Surrogate-model predictions

estimated r²SCAN+rVV10 run on film of Y(0001) on M′-fergusonite-type YTaO4(010) (remark: this method failed a lab check: a work of adhesion's change between two substrates) finished: work of separation = 1.55 J/m²
estimated r²SCAN+rVV10 run on hexagonal NbAu2(10-10) on top of rhombohedral RbHoSe2(10-14) (remark: this method failed a lab check: work of separation) finished: work of separation = 1.8 J/m²
estimated r²SCAN+rVV10 run on fcc Al(111) on top of tetragonal Na2HgO2(001) (remark: this method failed a lab check: work of separation) finished: work of separation = 1.06 J/m²
estimated r²SCAN+rVV10 run on P63/mmc NbSe2(0001) on Cmcm YSi(001) finished: work of separation = 1.36 J/m²
estimated r²SCAN+rVV10 run on tetragonal HfO2(001) on top of orthorhombic BaTiO3(100) finished: work of separation = 1.66 J/m²
estimated r²SCAN+rVV10 run on Pm-3m MgPd(100) on Fm-3m RbF(100) (remark: this method failed a lab check: work of separation) finished: work of separation = 0.4 J/m²
estimated r²SCAN+rVV10 run on orthorhombic Cu3Sn(021) on top of orthorhombic YSi(010) finished: work of separation = 2.36 J/m²
estimated r²SCAN+rVV10 run on orthorhombic CoGe2(111) on top of cubic K2O(111) (remark: this method failed a lab check: work of separation) finished: work of separation = 0.54 J/m²
estimated r²SCAN+rVV10 run on Pnma PdGe(111) on R-3m LiPb(11-20) finished: work of separation = 1.61 J/m²
estimated r²SCAN+rVV10 run on rock-salt HoAs(100) on top of cubic SrTiO3(110) (remark: this method failed a lab check: work of separation) finished: work of separation = 1.01 J/m²
estimated r²SCAN+rVV10 run on P4/mmm Ba2Nb5O9(001) on I4mm Pb2ZrTiO6(110) [perovskite (100)] (remark: this method failed a lab check: work of separation) finished: work of separation = 2.84 J/m²
estimated r²SCAN+rVV10 run on film of V(110) on Sc-terminated aluminium diboride-type ScB2(11−21) (remark: this method has passed no lab check, and failed one on pairs that react) finished: work of separation = 3.15 J/m²
estimated r²SCAN+rVV10 run on orthorhombic Si2CN4(100) on top of monoclinic HgCdO2(100) finished: work of separation = 1.27 J/m²
estimated r²SCAN+rVV10 run on P4/mmm NbRu(101) on P63/mmc CuScO2(10-10) (remark: this method failed a lab check: work of separation) finished: work of separation = 1.87 J/m²
estimated r²SCAN+rVV10 run on orthorhombic K2S3(110) on top of hexagonal GaS(0001) finished: work of separation = 0.23 J/m²
estimated r²SCAN+rVV10 run on B2 YAg(110) on top of hexagonal Pd2Ge(10-10) finished: work of separation = 3.08 J/m²